Surrogate-model predictions

polar orthorhombic HfO2, P_Hf-V_Hf complex by estimated HSE06 -> binding energy (positive if they attract) (P_Hf(-1) + v_Hf(-4) → P_Hf–v_Hf(-5)) 0.22 eV
wurtzite GaN [P63mc], Y-on-Ga substitution immediately neighbouring Fe occupying one Ga site by estimated HSE06 -> binding energy for Fe_Ga(0) + Y_Ga(0) → Fe_Ga–Y_Ga(0) 0.07 eV